| Crystal | Space group | Method | Theoretical maximum power conversion efficiency of a 0.5 μm thick solar cell from direct absorption [%] |
|---|---|---|---|
| Bi₃Cu₃NdO₁₂Sr₃ | C2/m, monoclinic | ML-r2SCAN shifted to the HSE06 gap | 7 |
| Br₂Cl₃H₂Se₂Tl₂ | P3m1, trigonal | ML-r2SCAN+rVV10 shifted to the HSE06 gap | 16 |
| Cs₃NbSe₄ | Pma2, orthorhombic | ML-r2SCAN+rVV10 shifted to the HSE06 gap | 5 |
| AgAs₂Li₂Y | P3̄m1, trigonal | ML-r2SCAN shifted to the HSE06 gap | 10 |
| HgNa₂Sb₂Sr | R3̄, rhombohedral | ML-r2SCAN+rVV10 shifted to the HSE06 gap | 18 |
| Sr3Zn3Ge4O14 | Pnnm | ML-r2SCAN shifted to the HSE06 gap | 0 |
| triuranium octoxide | Cmmm, orthorhombic | ML-r2SCAN+U shifted to the HSE06 gap | 3 |
| O₈P₂SrV | P1̄, triclinic | ML-r2SCAN+U shifted to the HSE06 gap | 3 |
| barium fluorochloride | P4/nmm, tetragonal | ML-r2SCAN shifted to the HSE06 gap | 0 |
| Br₆InRb₂Tl₃ | C2/m, monoclinic | ML-r2SCAN+rVV10 shifted to the HSE06 gap | 4 |
| Cu₂NbNdO₈Sr₂ | P2₁, monoclinic | ML-r2SCAN shifted to the HSE06 gap | 2 |
| BF₃H₄O₂S₆ | P1̄, triclinic | ML-r2SCAN+rVV10 shifted to the HSE06 gap | 2 |
| MoO₅Si | P2₁/c, monoclinic | ML-r2SCAN+rVV10 shifted to the HSE06 gap | 0 |
| Ba4Dy4ZrMo7O20 | P3m1 | ML-r2SCAN+U shifted to the HSE06 gap | 18 |
| Br₃Cl₃KV | R3m, rhombohedral | ML-r2SCAN+rVV10 shifted to the HSE06 gap | 29 |
| C₁₃H₁₉Cl₂NO | P1̄, triclinic | ML-r2SCAN+rVV10 shifted to the HSE06 gap | 0 |
| As₄Cd₃Co₃O₁₆ | P2₁/c, monoclinic | ML-r2SCAN+U shifted to the HSE06 gap | 0 |
| Li₂Mn₃O₁₆Ti₃ | Cm, monoclinic | ML-r2SCAN+U shifted to the HSE06 gap | 22 |
| Cl₄HgKNa | P2₁/m, monoclinic | ML-r2SCAN+rVV10 shifted to the HSE06 gap | 0 |
| SrNiMnF6 | P-31c | ML-r2SCAN+U shifted to the HSE06 gap | 0 |
| IK₂N₃ | P4/mbm, tetragonal | ML-r2SCAN shifted to the HSE06 gap with spin–orbit coupling | 0 |
| Rb3Y2BiSe6 | C2/m | ML-r2SCAN+rVV10 shifted to the HSE06 gap | 2 |
| Cl₆Cs₂InK | Fm3̄m, cubic | ML-r2SCAN+rVV10 shifted to the HSE06 gap | 0 |
| Mg₂O₄Zr | Pbca, orthorhombic | ML-r2SCAN shifted to the HSE06 gap | 0 |
| BaCdSe2 | Pnma | ML-r2SCAN shifted to the HSE06 gap | 15 |
| Al₃Ge₂Li₁₁Se₉Te₄ | R3̄m, rhombohedral | ML-r2SCAN shifted to the HSE06 gap | 12 |
| Al₂BaBi₂O₇ | P1̄, triclinic | ML-r2SCAN shifted to the HSE06 gap | 0 |
| C₁₆H₁₄F₂O₃ | P2₁, monoclinic | ML-r2SCAN+rVV10 shifted to the HSE06 gap | 0 |
| Ba₂Ca₂F₁₁ | P3₂, trigonal | ML-r2SCAN+U shifted to the HSE06 gap | 8 |
| C₁₇H₁₅ClO₂S | P1̄, triclinic | ML-r2SCAN+rVV10 shifted to the HSE06 gap | 0 |
| CdZn7Te8 | F-43m | ML-r2SCAN shifted to the HSE06 gap | 20 |
| Co20H28Cl4NiO14 | P-1 | ML-r2SCAN+rVV10 shifted to the HSE06 gap | 2 |